Properties predicted by machine learning for possibly hypothetical materials:

Formula	Space group	System	Functional	Ionization potential (IP) [eV]
LaMoO4	Cmcm	(100) surface, from the bulk band edges	ML-r²SCAN+U	4.86
Na3PO4	I-42m	(101) surface, from the bulk band edges	ML-r²SCAN+rVV10	4.77